For SrTe0.98S0.02: ML-estimated electron affinity χ ≈ 2.9 eV